crystal & symmetry & case & functional & diffusion energy barrier [eV] \\
\hline
tetragonal CaYAlTe2S & P-42m & migration of the Al interstitial, ion charge: 1, path: the easiest & ML-r2SCAN on a learned potential's paths & 0.53 \\
tetragonal RbBaTaO4 & P4/nmm & migration of the Rb interstitial, ion charge: 2, path: the easiest & ML-r2SCAN on a learned potential's paths & 0.31 \\
SrVCr2C5 & Immm & C migration by the interstitial mechanism, path: the easiest & ML-r2SCAN on a learned potential's paths & 1.00 \\
tetragonal InBN2 & P-4m2 & migration of the In vacancy, ion charge: 3, path: the easiest & ML-HSE06 on a learned potential's paths & 1.40 \\
hexagonal CdS & P6_3mc & migration of the Cd interstitial, ion charge: 2, path: the easiest & ML-r2SCAN on a learned potential's paths & 0.49 \\
K3NbO4 & I-43m & K migration by the vacancy mechanism, charge: 1, path: the easiest & ML-r2SCAN on a learned potential's paths & 0.31 \\
tetragonal CuInS2 & I-42d & migration of the Cu interstitial, path: the easiest & ML-r2SCAN on a learned potential's paths & 0.08 \\
tetragonal ordered CdSe0.25S0.75 & I-42m & migration of the Cd interstitial, ion charge: 2, path: the easiest & ML-r2SCAN+rVV10 on a learned potential's paths & 0.51 \\
tetragonal CaMoO4 & I4_1/a & migration of the Ca interstitial, ion charge: 2, path: the easiest & ML-r2SCAN on a learned potential's paths & 0.49 \\
Sr2Nb5S9 & P4/mmm & S migration by the interstitial mechanism, path: the easiest & ML-r2SCAN on a learned potential's paths & 0.51 \\
orthorhombic Zr2TiN & Immm & migration of the N vacancy, path: the easiest & ML-r2SCAN on a learned potential's paths & 2.49 \\
tetragonal NaSr4SiS4 & P-42m & migration of the S interstitial, path: the easiest & ML-r2SCAN+rVV10 on a learned potential's paths & 0.71 \\